Calculated results with some random noise added

ZnO, S_O-Ag_Zn associate
functional: approximate HSE
E_b ((Ag_Zn-S_O)′ formed from Ag_Zn′ + S_O^×, > 0 is attractive): -0.08 eV

monoclinic Ga2O3, N_O-F_O associate
functional: approximate HSE
E_b ((F_O-N_O)^•• formed from F_O^• + N_O^•, > 0 is attractive): 0.09 eV

YF3 (space group Pnma, no. 62), Cr_i diffusion, orthorhombic, q=+3, unpaired electrons: 3
functional: approximate r²SCAN
remark: The lowest form's or the saddle's largest moves, in the smaller cell and then in HSE06, add up to over 0.8 Å, so HSE06's value is less sure
[0 1 0] migration barrier: 2.68 eV

cubic Y2O3 (space group Ia-3), Ca on Y's site next to a vacancy of O
functional: approximate HSE
trap level E_t − E_v (0/1+): 3.72 eV

α-Al2O3 (space group R-3c, no. 167), V_O-Ca_Al associate
functional: approximate HSE
remark: at or just beyond a band edge in HSE06
trap depth E_c − E_t (2-/1-): -0.38 eV

ZnTe, V_Te-Cl_Te associate
functional: approximate HSE
remark: Cl_Te–v_Te(0) can rearrange into a lower defect; the host may rearrange around Cl_Te–v_Te(0); v_Te can rearrange into a lower defect
E_b (neutral pair from neutral constituents, > 0 is attractive): 0.56 eV

GaN, Sn_Ga-C_Ga associate
functional: approximate HSE
E_b (Fermi energy at mid-gap, > 0 is attractive): -0.37 eV

Cu2O (space group Pn-3m, no. 224), Zn_Cu-Zn_Cu associate
functional: approximate HSE
trap level E_t − E_v (0/1+): 0.75 eV